The following values are all machine-learning estimates of the named functional's results, rather than calculations or measurements. Some random noise has been added.

The surrogate r2SCAN meta-GGA number for the relaxed separation energy per unit area of Pt (111) on tetragonal zirconia-type ZrO2 (001) with 10.3 atoms/nm² of sulfur where the two meet (remark: not checked against measurements) is about 0.15 J m⁻².
The film-substrate work of separation (including relaxation, with the impurity remaining on the surface where it is more stable) that surrogate r2SCAN+rVV10 assigns to the Mg (0001)/NbC (001) interface with 1.17 ML of oxygen (remark: this method has passed no lab check, and failed one on pairs that react) is 0.9 J m⁻².
The work of separation after relaxation that surrogate r2SCAN meta-GGA assigns to the W (110)-on-Nb2C (0001) interface carrying 11.8 fluorine atoms per square nanometre (remark: not checked against measurements) is 0.3 J m⁻².
If surrogate r2SCAN+rVV10 is used for the Cu (111)/ZrO2-terminated BaZrO3 (001) interface with 1.1e15 atoms/cm² of sulfur (remark: this method failed a lab check: a work of adhesion's change between two substrates), the resulting relaxed work of separation (cost per unit area of detaching the film, with the impurity on the more favourable face) is about 0.62 J m⁻².
Checked the surrogate r2SCAN+rVV10 film-substrate work of separation (including relaxation, with the impurity remaining on the surface where it is more stable) for In (101) on SrO (001) with 1.3e15 atoms/cm² of carbon between them (remark: this method failed a lab check: a work of adhesion's change between two substrates) and got about 0.6 J m⁻².
Within the surrogate r2SCAN+rVV10 approximation, the relaxed separation work (lower of the values for leaving the impurity on the film or on the substrate) for an interface holding hydrogen impurities at 2.0e14 cm⁻² between Rh (001) and corundum-type Al2O3 (0001) (remark: this method failed a lab check: a work of adhesion's change between two substrates) takes the value 1.52 J m⁻².
For a film of W (110) on S-terminated Ti2SC (0001) with 1.0e15 carbon atoms per square centimetre at the interface (remark: this method has passed no lab check, and failed one on pairs that react), the relaxed film-substrate work of separation at the surrogate r2SCAN+rVV10 level of theory is 1.2 J m⁻².
The surrogate r2SCAN+rVV10 impurity-modified work of separation for a film of In (101) on Si2N2O (010) with boron impurities at 5.8e14 cm⁻² at the interface (remark: this method failed its lab check) is about 1.0 J m⁻².
Within the surrogate r2SCAN+rVV10 approximation, the relaxed interfacial work of separation for Al (001) on polar orthorhombic hafnia-type ZrO2 (100) with chlorine at an areal density of 12.6 nm^-2 between them (remark: this method failed a lab check: a work of adhesion's change between two substrates) takes the value about 0.89 J m⁻².
In the case of Pt (111) on B-terminated TiB2 (0001) with 12.6 magnesium atoms per square nanometre between them (remark: not checked against measurements), the relaxed work of adhesion from surrogate r2SCAN meta-GGA is about 3.8 J m⁻².
